# Estimates from a network trained on simulations for known or invented materials (not calculations)

Compound	Symmetry	Theory	Result
Mg4GeS6	Cc	ML-r2SCAN, quasi-harmonic to first order	direction-averaged linear expansion coefficient αL(300 K) computed with the r2SCAN functional 10.8 ×10⁻⁶ K⁻¹
Ba2YMn3S7	Pmmm	ML-r2SCAN, quasi-harmonic to first order	direction-averaged linear expansion coefficient αL(300 K) computed with the r2SCAN functional 15.1 ×10⁻⁶ K⁻¹
CsLa(SeO₄)₂	#147	ML-r²SCAN	direction-averaged coefficient of linear thermal expansion (CLTE) at 300 K 18.6 ×10⁻⁶ K⁻¹
BaSrBe₄B₂	#8	ML-r2SCAN, quasi-harmonic to first order	direction-averaged linear expansion coefficient αL(300 K) computed with the r2SCAN functional 12.5 ×10⁻⁶ K⁻¹
ScAu	#63	ML-r2SCAN, quasi-harmonic to first order	direction-averaged linear expansion coefficient αL(300 K) computed with the r2SCAN functional 12.3 ×10⁻⁶ K⁻¹
In(OH)₃	#148	ML-r2SCAN, quasi-harmonic to first order	direction-averaged linear expansion coefficient αL(300 K) computed with the r2SCAN functional 12.4 ×10⁻⁶ K⁻¹
Sr₇Zr(YO₃)₆	#148	ML-r²SCAN	direction-averaged coefficient of linear thermal expansion (CLTE) at 300 K 8.5 ×10⁻⁶ K⁻¹
SmNbO₄	#141	ML-r2SCAN, quasi-harmonic to first order	direction-averaged linear expansion coefficient αL(300 K) computed with the r2SCAN functional 3.0 ×10⁻⁶ K⁻¹
Ti₂P₄PbC₄	#2	ML-r2SCAN, quasi-harmonic to first order	direction-averaged linear expansion coefficient αL(300 K) computed with the r2SCAN functional 7.6 ×10⁻⁶ K⁻¹
Zr₃CO₄	#12	ML-r2SCAN, quasi-harmonic to first order	direction-averaged linear expansion coefficient αL(300 K) computed with the r2SCAN functional 6.9 ×10⁻⁶ K⁻¹
Mn₃TeO₆	#148	ML-r2SCAN+U	direction-averaged coefficient of linear thermal expansion (CLTE) at 300 K 9.4 ×10⁻⁶ K⁻¹
Hf₉Sc₈Ti₂₃N₄₀	#123	ML-r2SCAN, quasi-harmonic to first order	direction-averaged linear expansion coefficient αL(300 K) computed with the r2SCAN functional 7.6 ×10⁻⁶ K⁻¹